| formula | space group | case | theory | result |
|---|---|---|---|---|
| Ca5PrIn6Si3Sn | #5 | - | ML-r2SCAN | imaginary part of the interband dielectric function at 1 eV 29.9 |
| monoclinic NaMnCl$_{4}$ | P2/c | - | ML-r2SCAN+rVV10 | magnetic energy difference ΔE = E$_{other}$ − E$_{FM}$ (lowest-energy other order) -4 meV per magnetic atom |
| Fe$_{3}$O$_{4}$ (100)/K$_{3}$P (0001) interface | - | - | ML-r2SCAN+rVV10 | minimum interfacial distance 2.42 Å |
| cubic Ta$_{4}$C$_{3}$ | Pm-3m | - | ML-r2SCAN | √⟨v_F²⟩ 5.20 ×10⁵ m/s |
| tetragonal NbZn$_{2}$Ga | P4/mmm | - | ML-r2SCAN | DOS(E$_{F}$) 0.198 per eV per atom |
| triclinic ZnGaAlTe$_{2}$Se$_{2}$ | P1 | - | ML-r2SCAN+rVV10 and r2SCAN | highest figure of merit for piezoelectric energy harvesting 0.08 GPa |
| tetragonal Ti$_{12}$Al$_{4}$Cu$_{4}$Ni$_{3}$Pd$_{15}$ | P4/mmm | - | ML-r2SCAN | ω$_{p}$,max 3.40 eV |
| monoclinic Ba$_{2}$CoSi$_{2}$O$_{7}$ | - | - | ML-HSE06 | predicted direct gap E$_{g}$^dir 4.83 eV |
| monoclinic MnInSn$_{6}$IrS$_{13}$ | C2 | 300 K | ML-r2SCAN | median relaxation time of heat-carrying phonons 15.4 ps |
| monoclinic YSr$_{6}$Mg$_{2}$ | C2/m | - | ML-r2SCAN | transverse acoustic velocity 1.81 km s⁻¹ |
| triclinic Mg$_{4}$Cr$_{4}$O$_{11}$ | P1 | - | ML-r2SCAN | DOS(E$_{F}$) 0.162 per eV per atom |
| tetragonal Ti$_{2}$AgSi$_{2}$ | P4/mbm | - | ML-r2SCAN+rVV10 | Young's modulus 218 GPa |